Surrogate-model predictions for real and hypothetical materials (not simulated directly).

When ZrSi/GaN(10-10) is calculated with ML-DFT-r2SCAN, the specific interfacial energy is 1.02 J m-2. When GdAlO3 in P42/mnm (at 300 K) is calculated with ML-DFT-r2SCAN, the lattice thermal conductivity without isotope scattering is 9.6 W/(m K).